These calculated values have been blurred a little, so none is exact

beta-Ga2O3 (C2/m), nearest-neighbour configuration of N substituting for O and a single Ti atom replacing Ga
functional: approximate HSE06
E_B (neutral): 1.93 eV

InGaZnO4 (P2/m), nearest-neighbor pair of N replacing an O atom and an Al_Zn substitution, an ordered alloy
functional: approximate HSE06
binding energy (positive if they attract) (Al_Zn(+1) + N_O(0) → Al_Zn–N_O(+1)): -0.21 eV

zinc-blende GaAs (F-43m), empty As lattice site immediately neighbouring substitutional N on the As site
functional: approximate HSE06
remark: N_As–v_As can rearrange into a lower defect; v_As can rearrange into a lower defect
binding energy with the Fermi level at mid-gap: 0.47 eV

AlAs (F-43m), interstitial Si diffusion, zinc-blende, charge 0
functional: approximate r2SCAN
remark: At the highest saddle the closed shell isn't the lowest electronic state; If the spin changes on the way, to 2 unpaired electrons, the barrier in r2SCAN could be as low as 0.52 eV
migration barrier (in all three dimensions): 0.81 eV

monoclinic HfO2 (P21/c), N in place of one O atom beside Ca replacing a Hf atom
functional: approximate HSE06
remark: the host may rearrange around Ca_Hf–N_O(+5); Ca_Hf–N_O(+5) may not be converged; the host may rearrange around Ca_Hf(0); the host may rearrange around N_O(+6); N_O(+6) may not be converged
binding energy when E_F lies at the host's own trapped hole's level: 1.92 eV

BeO (P63mc), Cu substituting Be and migrating via a Be vacancy [-2], wurtzite, unpaired electrons: 1
functional: approximate HSE06
migration energy (within the (0 0 1) plane): 2.21 eV

tetragonal SrTiO3 (I4/mcm), F at a site normally held by O immediately neighbouring the F-on-O substitution
functional: approximate HSE06
remark: sensitive to the host's soft mode; the perfect host can distort, which the reference lacks
binding energy with pair and constituents neutral: -0.42 eV

wurtzite GaN, nearest-neighbour pair of substitutional In on the Ga site and Ca at a site normally held by Ga
functional: approximate HSE06
binding energy for E_F pinned at mid-gap: -0.48 eV